Machine-learned estimates follow: all values approximate what the named method would give, and none is a calculation or measurement. Some random noise has been added.

Modelling one Au atom in an interstitial position where Cr meets SiGe(100) (remark: an idealized interface) with ML-estimated DFT (r2SCAN), one finds that the interfacial dopant segregation energy is -2.62 eV.
The short answer is that the ML-estimated hybrid DFT (HSE06) binding energy (positive if they attract) (between neutral defects) for Mo on Ge's site next to S on Ge's site in diamond-cubic Ge (Fd-3m) is 1.9 eV.
ML-estimated r²SCAN+rVV10 relaxed work of separation (cost per unit area of detaching the film, with the impurity on the more favourable face) for an overlayer of Sb(0001) on S-terminated Ti₂SC(0001) with Cl impurities at 1.4e15 cm⁻² at the buried interface (remark: this method has passed no lab check, and failed one on pairs that react): about 0.2 J m-2.
The predicted neutral-interstitial binding energy for a vacant site bordered by two Sn in substitutional positions in diamond-cubic Ge after capturing Al at an interstitial site, using ML-estimated hybrid DFT (HSE06), is 4.1 eV.
Note on Mg on a host lattice site at the NiAl/Si(110) interface (remark: an idealized interface): dopant segregation energy (best interface site relative to the semiconductor interior, negative if the interface is preferred) with ML-estimated DFT (r2SCAN) is -2.9 eV.
The trap binding energy (last interstitial only, all species neutral, positive if trapped) obtained with ML-estimated hybrid DFT (HSE06) for one H atom in an interstitial position trapped by a single Sb3V defect in silicon (Si) is 2.6 eV.
Applied to the O<sub>Ge</sub>-Mg<sub>Ge</sub> associate in diamond-cubic Ge (No. 227), ML-estimated hybrid DFT (HSE06) gives the pairing energy (neutral defects, isolated defects minus complex) as about 2.9 eV.
Within ML-estimated hybrid DFT (HSE06), the Eb (> 0 is attractive) for neutral defects for the tungsten-rhenium pair (W_Mo–Re_Mo) in molybdenite (MoS₂) (P6₃/mmc) comes to 0.4 eV.
For a system consisting of the cobalt–chlorine complex (Co_{i}–Cl_{Se}) in zinc-blende ZnSe, the ML-estimated hybrid DFT (HSE06) complex binding energy (neutral pair from neutral constituents, energy cost of separating the pair) is 0.8 eV.
Here the binding energy (positive if they attract) (between neutral defects) for a complex of interstitial S and a C-on-N substitution in 2H-aluminum nitride is given by ML-estimated hybrid DFT (HSE06) as 1.7 eV.
